Properties predicted by machine learning for materials that may not exist (not simulated directly).

We ran ML-r²SCAN+rVV10 on tantalum disilicide (101̄0) covered by nickel carbide (112̄3) (remark: this method failed a lab check) and found that its W_sep is 4.60 J m⁻².
We ran ML-r²SCAN+rVV10 on aluminum antimonide (100) covered by magnesium sulfide (100) (remark: this method failed a lab check) and found that its W_sep is 0.51 J m⁻².
We ran ML-r²SCAN+rVV10 on Fm-3m Ca(111) on Pnma LaScO3(001) (remark: this method failed a lab check) and found that its W_sep is 1.35 J m⁻².
We ran ML-r²SCAN+rVV10 on indium arsenide (100) covered by LaMg₃(111), fit 3 (remark: this method failed a lab check) and found that its W_sep is 2.24 J m⁻².
We ran ML-r²SCAN+rVV10 on lithium bromide (100) covered by aluminum arsenate (0001) (remark: this method failed a lab check) and found that its W_sep is 0.70 J m⁻².
When scandium aluminate (001) covered by Ba₃GeO(010) is calculated with ML-r²SCAN+rVV10 (remark: this method failed a lab check), the W_sep is 1.23 J m⁻².
When InGaAs₂(112) [zincblende (110)] covered by scandium monoselenide (100), fit 3 is calculated with ML-r²SCAN+rVV10 (remark: this method failed a lab check), the W_sep is 0.92 J m⁻².
When Ca₄P₂O(101) covered by molybdenum phosphide (101̄1) is calculated with ML-r²SCAN+rVV10 (remark: this method failed a lab check), the W_sep is 1.70 J m⁻².